Machine-learning estimates, not calculations

{"compound": "orthorhombic Pd₃Te₂ (010) grown on tetragonal Cr₅B₃ (001)", "method": "ML-r2SCAN+rVV10", "work of separation per unit area [J/m²]": 3.8}
{"compound": "Pnma NiSi(001) on Pm-3m PdCu3(100)", "method": "ML-r2SCAN+rVV10", "work of separation per unit area [J/m²]": 3.28}
{"compound": "N-terminated ε-Fe2N-type Ta₂N (112̄1) covered by Sc (0001)", "method": "ML-r2SCAN+rVV10", "remark": "this method has passed no lab check, and failed one on pairs that react", "interface separation energy [J/m²]": 3.73}
{"compound": "rhombohedral RbNdS₂ (101̄4) grown on cubic BaO (100)", "method": "ML-r2SCAN+rVV10", "work of separation per unit area [J/m²]": 0.59}